formula, symmetry, system, method, remark, result
hexagonal VRh5, P6/mmm, -, ML-r²SCAN, -, interband ε2 (0.75 eV) 113
orthorhombic CaPtIn2, Cmcm, -, ML-r²SCAN, -, elastic constant (C33) 98 GPa
ScSbO4, I41/a, -, ML-r²SCAN, -, estimated least direct gap with spin-orbit coupling 3.40 eV
triclinic Ni2V2O7(010) surface, P-1, -, ML-r2SCAN+U, -, estimated gap at face 2.27 eV
tetragonal CaZn2Si2, P4/nmm, -, ML-r²SCAN, -, transverse sound speed 3.12 km/s
triclinic C17H15ClO, P-1, -, ML-r2SCAN with spin–orbit coupling, -, conduction spin splitting 0.0 meV
orthorhombic InGeAs(100) surface, Imm2, -, ML-r²SCAN, -, tensile surface stress averaged over directions 0.57 N/m
Np2Ru3Si, R-3m, -, ML-PBEsol, -, density 14.0 g/cm³
Cu2ZnSiS4(010)/BAsO4(100), -, -, ML-r2SCAN+rVV10, -, shortest distance across 2.13 Å
orthorhombic Mg2Au7ZnSb2, Cmmm, -, ML-r²SCAN, -, interband ε2 (1 eV) 52.9
tetragonal Pr2Pd2Zn, P4/mbm, -, ML-r²SCAN, -, interband ε2 (0.75 eV) 56
monoclinic Mn3Pt7, C2/m, -, ML-r²SCAN, -, elastic constant (C44) 109.0 GPa
rhombohedral CoMnAl2O6, R3, -, ML-r2SCAN+U, -, Young's modulus 315 GPa
tetragonal Mg2Co2Si, I4/m, -, ML-r²SCAN, -, Curie Weiss temperature 177 K
tetragonal Rb2MnAuBr6, I4/mmm, -, ML-r2SCAN+rVV10, -, distance to the next valence band 0.746 eV
hexagonal CsPbTeF, P-6m2, -, ML-r²SCAN, -, elastic constant (C12) 25 GPa
Mg2Pt5Ga, Pbam, -, ML-r²SCAN, -, plasmonic quality −ε1/ε2 at 633 nm 0.29
triclinic Ba2AgCuF8, P-1, -, ML-r²SCAN, -, cohesive energy 4.37 eV/atom
tetragonal Pr2Cd3Si3As10, I-42d, at 300 K, ML-r2SCAN+rVV10, -, median free path (heat carriers) 58 nm
TlY2O4Br, P4/mmm, -, ML-r2SCAN shifted to the HSE06 gap, -, estimated onset above band gap 0.636 eV
K3OI(100) contacted by Th(100), -, -, ML-r2SCAN+rVV10 with HSE06 band edges, this method failed a lab check, hole barrier 2.58 eV
rhombohedral Fr4CdAs2, R-3m, -, ML-r2SCAN with spin–orbit coupling, -, conduction spin splitting 0.0 meV
MnPd6Ag5, Cmmm, -, ML-r²SCAN, -, permittivity at 633 nm (ε2) 18.3
rhombohedral Ce2SI2F2, R-3m, -, ML-r2SCAN+rVV10, -, estimated least direct gap 0.85 eV